Machine-learning estimates, not calculations

Crystal & Method & Remark & Result \\
\hline
cubic Pd(110)/orthorhombic InS(100) interface & ML-estimated r²SCAN+rVV10 & this method failed a lab check: work of separation & work of interfacial separation 1.87 J/m^2 \\
orthorhombic TaNi$_{3}$(010)/hexagonal MnBi(10$\bar{1}$0) interface & ML-estimated r²SCAN+rVV10 & - & work of interfacial separation 2.94 J/m^2 \\
cubic La(111)/SiC(111)B [F$\bar{4}$3m] interface & ML-estimated r²SCAN+rVV10 & this method failed a lab check: work of separation & work of interfacial separation 3.71 J/m^2 \\
orthorhombic Cr$_{3}$C$_{2}$(001)/tetragonal ZnCN$_{2}$(100) interface & ML-estimated r²SCAN+rVV10 & this method failed a lab check: work of separation & work of interfacial separation 1.47 J/m^2 \\
orthorhombic InS(010)/rhombohedral SrNiF$_{6}$(11$\bar{2}$0) interface & ML-estimated r²SCAN+rVV10 & - & work of interfacial separation 0.81 J/m^2 \\
tetragonal SnO$_{2}$(101)/rhombohedral RbHoSe$_{2}$(10$\bar{1}$4) interface & ML-estimated r²SCAN+rVV10 & - & work of interfacial separation 0.95 J/m^2 \\
cubic Ir$_{2}$P(110)/cubic ZrMo$_{2}$(110) interface & ML-estimated r²SCAN+rVV10 & - & work of interfacial separation 5.31 J/m^2 \\
rhombohedral GaF$_{3}$(01$\bar{1}$2)/tetragonal RuIn$_{3}$(001) interface & ML-estimated r²SCAN+rVV10 & - & work of interfacial separation 0.93 J/m^2 \\
cubic InSb(110)/monoclinic LaTaO$_{4}$(100) interface & ML-estimated r²SCAN+rVV10 & - & work of interfacial separation 0.45 J/m^2 \\
rhombohedral BiFeO$_{3}$(11$\bar{2}$0)/cubic ZnS(110) interface & ML-estimated r²SCAN+rVV10 & - & work of interfacial separation 1.21 J/m^2 \\
hexagonal WS$_{2}$(0001)/cubic Ba$_{2}$MgWO$_{6}$(111) interface & ML-estimated r²SCAN+rVV10 & - & work of interfacial separation 0.47 J/m^2 \\
hexagonal Hf$_{3}$Al$_{3}$C$_{5}$(0001)/trigonal Ti$_{3}$O(0001) interface & ML-estimated r²SCAN+rVV10 & - & work of interfacial separation 3.25 J/m^2 \\
cubic Ca(110)/cubic Cu(110) interface & ML-estimated r²SCAN+rVV10 & - & work of interfacial separation 2.34 J/m^2 \\
hexagonal Pt$_{2}$B(0001)/rhombohedral Ba$_{3}$V$_{2}$O$_{8}$(0001) interface & ML-estimated r²SCAN+rVV10 & this method failed a lab check: work of separation & work of interfacial separation 0.59 J/m^2 \\
CdF2(110)/LiCoO2(10-14) & ML-estimated r²SCAN+rVV10 & - & work of interfacial separation 1.38 J/m^2 \\
orthorhombic Rh$_{2}$O$_{3}$(001)/cubic Na$_{2}$Te(110) interface & ML-estimated r²SCAN+rVV10 & - & work of interfacial separation 1.67 J/m^2 \\
Fm-3m Rh(110) on P63/mmc PtSn(10-11) & ML-estimated r²SCAN+rVV10 & - & work of interfacial separation 3.72 J/m^2 \\
Pbcn W2C(010) on R-3m Cs2O(0001) & ML-estimated r²SCAN+rVV10 & this method failed a lab check: work of separation & work of interfacial separation 0.74 J/m^2 \\
Ce(001)/scheelite-type HfGeO$_{4}$(112) interface & ML-estimated r²SCAN+rVV10 & this method failed a lab check: a work of adhesion's change between two substrates & work of separation (WoS) 3.07 J/m^2 \\
Im-3m W(111) on Cmcm HfTe5(010) & ML-estimated r²SCAN+rVV10 & - & work of interfacial separation 1.88 J/m^2 \\
Im-3m Fe(110) on I41md TaP(101) & ML-estimated r²SCAN+rVV10 & - & work of interfacial separation 4.11 J/m^2 \\
trigonal La$_{2}$O$_{2}$Se(0001)/cubic Li$_{2}$O(111) interface & ML-estimated r²SCAN+rVV10 & - & work of interfacial separation 0.54 J/m^2 \\
Cr(110)/paratellurite-type TeO$_{2}$(101) interface & ML-estimated r²SCAN+rVV10 & this method failed a lab check: a work of adhesion's change between two substrates & work of separation (WoS) 3.49 J/m^2 \\
cubic PrMg$_{2}$(100)/cubic Li$_{3}$NbO$_{4}$(100) interface & ML-estimated r²SCAN+rVV10 & this method failed a lab check: work of separation & work of interfacial separation 1.07 J/m^2 \\
P-62m CaP(10-10) on R3c BiFeO3(11-20) & ML-estimated r²SCAN+rVV10 & - & work of interfacial separation 2.33 J/m^2 \\
Fd-3m LuRh2(111) on P-3m1 HfSe2(0001) & ML-estimated r²SCAN+rVV10 & this method failed a lab check: work of separation & work of interfacial separation 1.31 J/m^2 \\
Pm-3m Ba3SnO(100) on Pnma CuSbS2(001) & ML-estimated r²SCAN+rVV10 & this method failed a lab check: work of separation & work of interfacial separation 1.75 J/m^2 \\
cubic Ra(110)/hexagonal Ti$_{2}$InN(0001) interface & ML-estimated r²SCAN+rVV10 & - & work of interfacial separation 1.54 J/m^2 \\
hexagonal MoN(10$\bar{1}$0)/cubic BaMoO$_{3}$(100) interface & ML-estimated r²SCAN+rVV10 & - & work of interfacial separation 3.28 J/m^2 \\
I4/mcm Cr5B3(112) on R-3m HgIn(10-14) & ML-estimated r²SCAN+rVV10 & - & work of interfacial separation 2.66 J/m^2 \\
Pm-3m YbHg(110) on C2/m CuAl(001) & ML-estimated r²SCAN+rVV10 & - & work of interfacial separation 2.47 J/m^2 \\
cubic Li$_{3}$NbO$_{4}$(100)/orthorhombic PdSe$_{2}$(001) interface & ML-estimated r²SCAN+rVV10 & - & work of interfacial separation 0.43 J/m^2 \\